Surrogate-model predictions

According to ML-predicted r²SCAN+rVV10, orthorhombic Ni₃B(010) on an orthorhombic NiB(111) substrate has an ideal work of separation of 4.77 J m⁻².

According to ML-predicted r²SCAN+rVV10, hexagonal MoSe₂(0001) on a rhombohedral CaPtF₆(11-20) substrate has an ideal work of separation of 0.39 J m⁻².

According to ML-predicted r²SCAN+rVV10, W(111) [Im-3m] on a cubic Pd₃Sn(110) substrate has an ideal work of separation of 4.65 J m⁻².

At the ML-predicted r²SCAN+rVV10 level, hexagonal Co(0001) on a tetragonal BiOI(001) substrate (remark: this method failed a lab check: work of separation) shows an ideal work of separation of 0.55 J m⁻².

At the ML-predicted r²SCAN+rVV10 level, tetragonal Mo₃B₂(100) on a tetragonal Cu₂CdSnTe₄(001) substrate (remark: this method failed a lab check: work of separation) shows an ideal work of separation of 2.52 J m⁻².

According to ML-predicted r²SCAN+rVV10, tetragonal Hf₂Si(101) on a tetragonal RuO₂(110) substrate has an ideal work of separation of 4.78 J m⁻².

At the ML-predicted r²SCAN+rVV10 level, P6/mmm ScB2(11-20) on Pnma PdSi(011) shows an ideal work of separation of 4.06 J m⁻².

According to ML-predicted r²SCAN+rVV10, hexagonal NiSb(10-10) on a tetragonal Mo₅Si₃(100) substrate has an ideal work of separation of 2.55 J m⁻².

According to ML-predicted r²SCAN+rVV10, hexagonal Be(0001) on a hexagonal WS₂(0001) substrate (remark: this method failed a lab check: work of separation) has an ideal work of separation of 0.25 J m⁻².

According to ML-predicted r²SCAN+rVV10, orthorhombic PtSi(011) on a cubic GeTe(111) substrate (remark: this method failed a lab check: work of separation) has an ideal work of separation of 0.93 J m⁻².

At the ML-predicted r²SCAN+rVV10 level, Pn-3m Cu2O(111) on R-3m SnSb2Te4(0001) shows an ideal work of separation of 0.64 J m⁻².

According to ML-predicted r²SCAN+rVV10, cubic Pb(100) on a rhombohedral LiPb(10-11) substrate has an ideal work of separation of 1.06 J m⁻².

According to ML-predicted r²SCAN+rVV10, I4/mmm Ba2SnO4(001) on Fm-3m LuN(100) has an ideal work of separation of 0.67 J m⁻².

According to ML-predicted r²SCAN+rVV10, P4/mbm Nb3B2(100) on C2/m CuAl(11-2) has an ideal work of separation of 4.11 J m⁻².

At the ML-predicted r²SCAN+rVV10 level, Tl(0001) on a VB(101) (CrB structure) substrate (remark: this method has passed no lab check, and failed one on pairs that react) shows an ideal work of separation of 1.74 J m⁻².

At the ML-predicted r²SCAN+rVV10 level, cubic Ag(111) on an orthorhombic LaGaO₃(110) substrate (remark: this method failed a lab check: work of separation) shows an ideal work of separation of 0.6 J m⁻².

At the ML-predicted r²SCAN+rVV10 level, monoclinic HfSe₃(001) on a cubic Ca₂Ta₂O₇(110) substrate shows an ideal work of separation of 0.31 J m⁻².

According to ML-predicted r²SCAN+rVV10, cubic Ir(100) on an orthorhombic Cu₃Sn(021) substrate has an ideal work of separation of 3.86 J m⁻².

According to ML-predicted r²SCAN+rVV10, trigonal TiTe₂(0001) on a cubic Na₂O(111) substrate (remark: this method failed a lab check: work of separation) has an ideal work of separation of 0.42 J m⁻².

According to ML-predicted r²SCAN+rVV10, Im-3m Ta(110) on P63/mmc Er(10-11) has an ideal work of separation of 3.24 J m⁻².

At the ML-predicted r²SCAN+rVV10 level, R-3m Bi3Se4(0001) on Fm-3m Ag(110) shows an ideal work of separation of 0.78 J m⁻².

At the ML-predicted r²SCAN+rVV10 level, rhombohedral LaCuO₃(01-12) on a cubic Co(110) substrate shows an ideal work of separation of 3.85 J m⁻².

At the ML-predicted r²SCAN+rVV10 level, tetragonal Pa(101) on a hexagonal SrPd₅(10-10) substrate shows an ideal work of separation of 5.53 J m⁻².

At the ML-predicted r²SCAN+rVV10 level, cubic ScPt₃(110) on a monoclinic LaTaO₄(100) substrate (remark: this method failed a lab check: work of separation) shows an ideal work of separation of 1.87 J m⁻².

According to ML-predicted r²SCAN+rVV10, cubic Mo₃Ge(110) on a cubic LaMg₂(110) substrate has an ideal work of separation of 3.08 J m⁻².

At the ML-predicted r²SCAN+rVV10 level, Fm-3m Au(110) on Pnma SrH2(001) (remark: this method failed a lab check: work of separation) shows an ideal work of separation of 1.38 J m⁻².

At the ML-predicted r²SCAN+rVV10 level, cubic Mo₃Ge(100) on a tetragonal TiAl(001) substrate shows an ideal work of separation of 4.61 J m⁻².

According to ML-predicted r²SCAN+rVV10, hexagonal AuSn(0001) on a rhombohedral MoS₂(0001) substrate (remark: this method failed a lab check: work of separation) has an ideal work of separation of 0.59 J m⁻².

At the ML-predicted r²SCAN+rVV10 level, rhombohedral Y₂C(0001) on an orthorhombic Ru₂Si(100) substrate shows an ideal work of separation of 3.61 J m⁻².

At the ML-predicted r²SCAN+rVV10 level, cubic Mo₃Ge(110) on a tetragonal AgAlTe₂(110) substrate (remark: this method failed a lab check: work of separation) shows an ideal work of separation of 2.57 J m⁻².

At the ML-predicted r²SCAN+rVV10 level, Fd-3m NdPt2(110) on Cmc21 HfGeTe4(010) (remark: this method failed a lab check: work of separation) shows an ideal work of separation of 1.41 J m⁻².

According to ML-predicted r²SCAN+rVV10, tetragonal NbIr(110) on a hexagonal Ti₂GaC(0001) substrate has an ideal work of separation of 5.08 J m⁻².